Machine-learning estimates, not calculations

When TiC(100) grown on KSmS2(10-14) is calculated with surrogate r2SCAN+rVV10 (remark: this method failed a lab check: work of separation), the work of separation is 0.66 J/m².

When CuAl(11-2) grown on TiTc(110) is calculated with surrogate r2SCAN+rVV10, the work of separation is 4 J/m².

When Ir4Si5(001) grown on Te(10-10) is calculated with surrogate r2SCAN+rVV10 (remark: this method failed a lab check: work of separation), the work of separation is 1.41 J/m².

When MoB2(10-14) grown on Ta3AlC2(0001) is calculated with surrogate r2SCAN+rVV10, the work of separation is 5.1 J/m².

When I-42d SiO2(001) on I-4 ZnGa2Se4(100) is calculated with surrogate r2SCAN+rVV10, the work of separation is 1.02 J/m².

When CdSnP2(101) grown on CoF2(101) is calculated with surrogate r2SCAN+rVV10, the work of separation is 0.62 J/m².

When PaIr3(100) grown on CdTe(100) is calculated with surrogate r2SCAN+rVV10 (remark: this method failed a lab check: work of separation), the work of separation is 2.29 J/m².

When Fm-3m Ir(111) on P63/mmc TiSe(10-10) is calculated with surrogate r2SCAN+rVV10, the work of separation is 3.11 J/m².

We ran surrogate r2SCAN+rVV10 on YbPd(111) grown on LaRh(010) and found that its work of separation is 2.18 J/m².

We ran surrogate r2SCAN+rVV10 on Y3Ge4(001) grown on HgCdTe2(100) [zincblende (110)] (remark: this method failed a lab check: work of separation) and found that its work of separation is 1.15 J/m².

We ran surrogate r2SCAN+rVV10 on W(110) on Ti-ended CaTiO3(010) (orthorhombic perovskite structure) (remark: this method failed a lab check: a work of adhesion's change between two substrates) and found that its work of separation is 2.67 J/m².

We ran surrogate r2SCAN+rVV10 on SrMoO4(001) grown on BaCO3(101) and found that its work of separation is 0.76 J/m².

When Im-3m Cs(100) on P-3m1 Co2AlSi2(01-11) is calculated with surrogate r2SCAN+rVV10, the work of separation is 0.81 J/m².

When Sc2C(0001) grown on LiCoO2(0001) is calculated with surrogate r2SCAN+rVV10 (remark: this method failed a lab check: work of separation), the work of separation is 0.84 J/m².

We ran surrogate r2SCAN+rVV10 on Ni3Si(111) grown on Sb2Te3(0001) (remark: this method failed a lab check: work of separation) and found that its work of separation is 1.34 J/m².

We ran surrogate r2SCAN+rVV10 on Fm-3m Rb2SnCl6(100) on P4/mbm RbAlF4(111) and found that its work of separation is 0.41 J/m².

When TlCl(100) grown on Si(110) is calculated with surrogate r2SCAN+rVV10, the work of separation is 0.4 J/m².

When Ti2N(111) grown on MoSe2(0001) is calculated with surrogate r2SCAN+rVV10 (remark: this method failed a lab check: work of separation), the work of separation is 1.48 J/m².

We ran surrogate r2SCAN+rVV10 on Nb5Si3(101) grown on Hf3Ge2(110) and found that its work of separation is 4.3 J/m².

When K(111) grown on CuAu(101) is calculated with surrogate r2SCAN+rVV10, the work of separation is 1.27 J/m².

We ran surrogate r2SCAN+rVV10 on an Os(0001) coating on ZrO2(−111) (baddeleyite structure) (remark: this method failed a lab check: a work of adhesion's change between two substrates) and found that its work of separation is 1.56 J/m².

When FeRh(111) grown on Os(0001) is calculated with surrogate r2SCAN+rVV10, the work of separation is 4.56 J/m².

When Cmcm Pd3Te2(010) on Cmcm ZrGe2(001) is calculated with surrogate r2SCAN+rVV10, the work of separation is 2.37 J/m².

When WN(10-10) grown on LaOF(101) is calculated with surrogate r2SCAN+rVV10 (remark: this method failed a lab check: work of separation), the work of separation is 1.22 J/m².